Machine-learning estimates, not calculations

crystal  space group  case  theory  remark  result
alpha-Al2O3  R-3c  Nb on Al's site next to Sn on Al's site  ML-HSE06 hybrid DFT  -  binding energy of the complex for (Nb(Al)–Sn(Al))^{+2} formed from Nb(Al)^{+1} + Sn(Al)^{+1} (isolated defects minus complex) -0.33 eV
monoclinic HfO2  P21/c  B on Hf's site next to interstitial F  ML-estimated HSE06 hybrid DFT  shallow levels aren't counted  (-3/-4) level relative to the valence band maximum 5.61 eV
GaN  -  C(Ga)–Ga(N) center  surrogate HSE06 hybrid DFT  -  binding energy of the complex for (C(Ga)–Ga(N))^{+2} formed from C(Ga)^{+1} + Ga(N)^{+1} (isolated defects minus complex) 2.41 eV